triclinic NaZnCr6SiN6 in P1 / ML-DFT (r2SCAN) / K_0: 128 GPa
trigonal HfCdSeO6 in P-31c / ML-hybrid DFT (HSE06) / estimated band gap: 3.60 eV
monoclinic Ag2GeS3 in Cc / ML-DFT (r2SCAN) (remark: without LO-TO splitting) / top zone-centre optical mode: 413 cm-1
monoclinic Ca3Al2P4 in C2/c, Al_{i} / ML-DD-RSH-CAM (remark: further charges may be stable) / (0/1+) donor level above the valence band: 1.63 eV
B13C2 (0001)/AlF3 (10-11) Schottky contact / ML-r²SCAN+rVV10 with HSE06 band edges (remark: this method failed a lab check) / n-type Schottky barrier height: 3.58 eV
B6P (10-11) on a CaMg2As2 (0001) substrate / ML-r²SCAN+rVV10 with HSE06 band edges / valence band step from CaMg2As2 to B6P: -0.86 eV
tetragonal ZrPt5Ga(001) surface in P4/mmm / ML-DFT (PBEsol) / work function Φ: 4.75 eV
rhombohedral Li3MgMnN3(01-15) surface in R-3 / ML-DFT (r2SCAN) / surface energy σ: 1.07 J m⁻²
bilayer of InS(SH) / ML-r²SCAN+rVV10 (remark: this method failed a lab check) / reversible work of separation per unit interface area: 0.395 J m⁻²
rhombohedral Ba6Dy4Mn9Sb6Pd3O46 in R-3m / ML-r²SCAN+U / enthalpy of formation: -2.34 eV per atom
MgF2 (110) on a LaOF (001) substrate / ML-r²SCAN+rVV10 with HSE06 band edges / valence band step from LaOF to MgF2: -3.03 eV
tetragonal Au2ZrSn in P4/mmm / ML-DFT (r2SCAN) / Drude plasma energy ħΩ_p: 5.07 eV
Al0.25Ga0.75As/GaAs0.625Sb0.375 on Al0.4375Ga0.5625As(001) / ML-HSE06 with spin–orbit coupling (remark: this method failed a lab check) / conduction band step from Al0.25Ga0.75As to GaAs0.625Sb0.375: -0.07 eV
interface of InP with GaSb0.0625As0.9375 (substrate: GaAs(001)) / ML-HSE06 with spin–orbit coupling (remark: this method failed a lab check) / conduction band step from InP to GaAs0.9375Sb0.0625: 0.09 eV
tetragonal TaV5Si2 in P-4m2, vacancy-mediated tantalum self-diffusion, path: the easiest / ML-r²SCAN on a learned potential's paths / migration barrier: 1.26 eV
monoclinic Si6Pb6Se10S5 in C2/m / ML-r²SCAN+rVV10 / m_e*: 0.52 m_e
non-crystalline SiCaOx (Si:Ca = 65:35) / ML-r²SCAN with HSE06's shift (remark: a learned potential made the glass; this method failed a lab check) / estimated Tauc gap: 6.53 eV
Zr3TiO8 in P-1 / ML-DFT (r2SCAN) / average linear thermal expansion coefficient at 300 K: 7.8 ×10⁻⁶ K⁻¹
cubic Cs2NaAlF6 in Fm-3m / ML-DFT (r2SCAN) (remark: without LO-TO splitting) / top zone-centre optical mode: 554 cm-1
non-crystalline Bi–As–Te–S (24 at.% Bi, 28 at.% As, 32 at.% Te and 16 at.% S) / ML-r²SCAN with HSE06's shift (remark: a learned potential made the glass; this method failed a lab check) / estimated Tauc gap: 0.88 eV
orthorhombic SrMg5Si2(011) surface in Immm / ML-DFT (r2SCAN) / work function Φ: 2.74 eV
orthorhombic Mn3SiSe5(100) surface in Pmn21 / ML-r²SCAN+rVV10 / E_vac − E_VBM: 5.61 eV
monoclinic Ge2TeSe in P21/m / ML-r²SCAN+rVV10 / K_0: 29.0 GPa
monoclinic Y2Si2O7 in P21/m, Al_{Si} / ML-r²SCAN with HSE06 band edges (remark: further charges may be stable) / acceptor ionization energy (1-/0): 1.37 eV
Ag (100)/antimonene monolayer junction / ML-r²SCAN+rVV10 with HSE06 band edges (remark: this method failed a lab check) / n-type Schottky barrier height: 0.64 eV
tetragonal NdIrAl5 in P4/mmm, Al–Ir antisite pair, charge: 0 / ML-DFT (r2SCAN) / ΔE for site exchange of a nearby atom pair: 2.29 eV
orthorhombic Ba2ScGaSe5 in Cmc21 / ML-DFT (r2SCAN) / effective hole mass: 1.12 m_e
BaSc2S4 in Pnma / ML-r²SCAN+rVV10 and HSE06 / static ε_r: 15.8
Sb in R-3m, dilute Al solute / ML-r²SCAN+rVV10 / ΔH_sol (elemental solute reference): 0.34 eV
interface of Al0.5625In0.4375Sb with AlSb0.875As0.125 (substrate: InP(001)) / ML-HSE06 with spin–orbit coupling (remark: this method failed a lab check) / conduction band step from In0.4375Al0.5625Sb to AlAs0.125Sb0.875: 0.02 eV
Cs4OAt2 in Pbam / ML-hybrid DFT (HSE06) / high-frequency dielectric constant ε_∞: 3.23
MnAl4 in C2/m / ML-DFT (r2SCAN) (remark: without LO-TO splitting) / top zone-centre optical mode: 413 cm-1